Task: estimate the ML-r2SCAN+rVV10 with HSE06 band edges result for a Pb (111) contact to monolayer ZrNCl (remark: this method failed a lab check).
Answer: electron injection barrier 0.1 eV

Task: estimate the ML-r²SCAN result for the (010) surface of Ga₇YO₁₂ (P1̄).
Answer: ionisation energy 6.9 eV

Task: estimate the ML-HSE06 result for CaY₂Zn₃O₅ (Cmcm).
Answer: estimated band gap Eg 0.0 eV

Q: What does ML-HSE06 give for TiTaVO₆ (P4̄2₁m)?
A: The estimated band gap Eg is 2.5 eV.

Task: estimate the ML-r²SCAN result for Cd₃Ga₂AgIr₂O₁₂ (C2/m).
Answer: bulk modulus K 171 GPa

Task: estimate the ML-r2SCAN+rVV10 result for amorphous Ni72La22Ta6 oxide (remark: a learned potential made the glass).
Answer: mass density ρm 6.3 g/cc

Q: What does an ML model of the study of a defect (r2SCAN, against HSE06's band edges) give for a Ga-for-Si substitution in SiO₂ (silica) (Ibam) (remark: further charges may be stable)?
A: The defect formation energy at mid-gap under the most favorable growth conditions is 0.8 eV.

Task: estimate the ML-r²SCAN result for the Pd_Ca + Ca_Pd antisite pair in La₅Pd₅Ca (P2₁3) (charge: 0).
Answer: antisite pair formation energy (nearby sites) 1.5 eV

Q: What does ML-r2SCAN with HSE06 band edges give for the CoGa₃/In₂AsP (001) contact (remark: this method failed a lab check)?
A: The electron injection barrier is 0.0 eV.

Q: What does ML-r²SCAN give for LiGe3SbTe5 (Cm)?
A: The bulk modulus K is 28 GPa.

Q: What does ML-r²SCAN give for a TaMo gate electrode on amorphous Al₂O₃, interfacial oxygen 2 nm⁻² (remark: a learned potential made the glass)?
A: The W_sep (unrelaxed) is 2.4 J/m2.

Q: What does ML-r²SCAN give for P2O5 (C2/m)?
A: The G is 36 GPa.

Q: What does ML-r2SCAN+rVV10 give for BAs (110) with a BaF₂ (110) overlayer (remark: this method failed a lab check)?
A: The work of separation is 0.2 J/m2.

Task: estimate the ML-r²SCAN result for Ca₃Cu₃AsSe₃O₁₆ (Fd3̄).
Answer: effective mass of holes 14 mₑ

Q: What does ML-r²SCAN give for the (111) surface of Nb5Ga13 (Cmmm)?
A: The E_surf is 1.6 J/m2.

Task: estimate the ML-r2SCAN+U result for Rb₂GaRuV₃O₁₂ (P2₁3).
Answer: estimated band gap Eg 1.0 eV

Q: What does ML-r²SCAN give for the (112̄) surface of NiGePdRh (Pm)?
A: The r2SCAN-calculated hydrogen adsorption energy ΔE_H is -0.7 eV.

Q: What does ML-DD-RSH-CAM give for a Ca interstitial in SrCaLu₂O₅ (P2₁/m) (remark: further charges may be stable)?
A: The E(+/0) - E_VBM is 5.9 eV.

Task: estimate the ML-r²SCAN result for glassy ZrBaSiOx (Zr:Ba:Si = 82:9:9) (remark: a learned potential made the glass).
Answer: ε(0) 20

Q: What does ML-r²SCAN give for the (10-14) surface of CaLa2Si2S2 (R-3m)?
A: The work function φ is 3.2 eV.

Q: What does ML-HSE06 give for Cs2Se (Pnma)?
A: The estimated band gap Eg is 2.9 eV.

Q: What does ML-r²SCAN give for ordered Sr₃.₅Ca₁.₅Ga₂Fe₇Ge₈ (I4/mmm) (remark: without LO-TO splitting)?
A: The highest-frequency Γ mode without LO–TO splitting is 276 1/cm.

Task: estimate the ML-r²SCAN result for C in an hcp Co matrix (T = 600 K).
Answer: grain boundary segregation free energy -0.6 eV

Q: What does ML-r2SCAN+rVV10 with HSE06 band edges give for YSi (111)/CuGaO₂ (112̄0) (remark: this method failed a lab check)?
A: The electron injection barrier is 0.7 eV.